Estimates for ideal, clean interfaces

ML-estimated r2SCAN+rVV10 predicts that TbTe (100) [Fm$\bar{3}$m]/SmRh (100) [Pm$\bar{3}$m] has a work of separation of 2 J/m².
ML-estimated r2SCAN+rVV10 predicts that Y$_3$Ge$_5$ (010) [Fdd2]/ThNi$_2$ (10$\bar{1}$0) [P6/mmm] has a work of separation of 3.4 J/m².
ML-estimated r2SCAN+rVV10 gives WC (11$\bar{2}$0) [P$\bar{6}$m2]/NiWO$_4$ (120) [P2/c] (remark: this method failed a lab check: work of separation) a work of separation of 2.2 J/m².
ML-estimated r2SCAN+rVV10 gives Cd (0001)/Ti-terminated Ti$_2$GaC (0001) (remark: this method has passed no lab check, and failed one on pairs that react) a work of separation of 3.1 J/m².